Crystal, Method, Remark, Result
"melt-quenched amorphous Ga-Y-O-N (cation ratio Ga:Y = 80:20, N/(N+O) = 0.09)", ML-HSE06, a learned potential made the glass, predicted gap with tail states 3.86 eV
melt-quenched amorphous SiLaSrOx (Si:La:Sr = 40:31:29), ML-r2SCAN, a learned potential made the glass, predicted gap with tail states 4.29 eV
"melt-quenched amorphous Si–As–Se–S (11 at.% Si, 42 at.% As, 8 at.% Se and 39 at.% S)", ML-r2SCAN+D3, a learned potential made the glass, predicted gap without tail states 1.94 eV
"melt-quenched amorphous Si-Sc-Y-O-N (cation ratio Si:Sc:Y = 67:22:11, N/(N+O) = 0.12)", ML-r2SCAN, a learned potential made the glass, predicted gap with tail states 3.72 eV
melt-quenched amorphous SiTiLaOx (Si:Ti:La = 40:35:25), ML-r2SCAN, a learned potential made the glass, predicted gap with tail states 3.33 eV
melt-quenched amorphous MgAlSiOx (Mg:Al:Si = 46:42:12), ML-r2SCAN, a learned potential made the glass, predicted gap with tail states 3.84 eV
amorphous Sb93Al7 oxide, ML-HSE06, a learned potential made the glass, predicted gap with tail states 3.45 eV
"melt-quenched amorphous Si-Sc-La-Ti-O-N (cation ratio Si:Sc:La:Ti = 42:28:26:4, N/(N+O) = 0.26)", ML-r2SCAN, a learned potential made the glass, predicted gap with tail states 2.91 eV
melt-quenched amorphous AlSiTiOx (Al:Si:Ti = 51:43:6), ML-r2SCAN, a learned potential made the glass, predicted gap with tail states 3.26 eV
"melt-quenched amorphous Ga–Sb–S (21 at.% Ga, 24 at.% Sb and 55 at.% S)", ML-r2SCAN+D3, a learned potential made the glass, predicted gap without tail states 1.70 eV
amorphous Pt44Ti29Y27 oxide, ML-r2SCAN, a learned potential made the glass, predicted gap with tail states 2.78 eV
amorphous Ge52Y48 oxynitride with 10% N, ML-r2SCAN, a learned potential made the glass, predicted gap with tail states 3.44 eV